Estimated by a model fitted to DFT

[ML-HSE06] CaF2 (space group Fm-3m), Hf_int in the +2 charge state, fluorite-type: migration enthalpy = 2.14 eV
[ML-predicted HSE06] bulk hexagonal BN, substitutional C on the B sublattice paired with interstitial Na: charge-neutral pair binding energy = 1.86 eV
[ML-predicted HSE06] SiC (space group P63mc), N hopping via vacancies, 4H, on C's site, paired with a vacancy of C, charge +1: rate-limiting migration barrier = 4.09 eV
[ML-predicted HSE06] HfZrO4 (space group Pc), Ta occupying one Zr site with an extra Li atom between lattice sites as its nearest neighbour, an ordered alloy: binding energy of the pair in charge state -3 = 0.89 eV